Estimates for ideal, clean interfaces

CuS2(110) on ScPd3(100) | ML-predicted r²SCAN+rVV10 | ideal work of separation (W_sep) 3.14 J/m^2
TaSb2(10-1) on YIr2(100) | ML-predicted r²SCAN+rVV10 | ideal work of separation (W_sep) 2.33 J/m^2
Rh2P(111) on KAuO2(011) | ML-predicted r²SCAN+rVV10 (remark: this method failed a lab check: work of separation) | ideal work of separation (W_sep) 0.97 J/m^2
Bi2Te3(0001) on WSe2(0001) | ML-predicted r²SCAN+rVV10 | ideal work of separation (W_sep) 0.26 J/m^2
Pm-3m TlBr(100) on P-3m1 CaMg2N2(0001) | ML-predicted r²SCAN+rVV10 | ideal work of separation (W_sep) 0.35 J/m^2
InGaAs2(001) [zincblende (100)] on ZnSe(110) | ML-predicted r²SCAN+rVV10 | ideal work of separation (W_sep) 0.48 J/m^2
P63/mmc Zr(0001) on F-43m InP(111)B | ML-predicted r²SCAN+rVV10 (remark: this method failed a lab check: work of separation) | ideal work of separation (W_sep) 3.3 J/m^2
Fd-3m HfW2(111) on R-3m Sb2Te2Se(0001) | ML-predicted r²SCAN+rVV10 (remark: this method failed a lab check: work of separation) | ideal work of separation (W_sep) 2.67 J/m^2